Rough figures, taken from calculations and perturbed at random

- monoclinic HfO2, single Ta atom replacing Hf paired with Y at a site normally held by Hf at nearest-neighbour distance: approximate HSE06 stabilization energy of the pair in Ta_Hf(+1) + Y_Hf(-1) → Ta_Hf–Y_Hf(0) 0.48 eV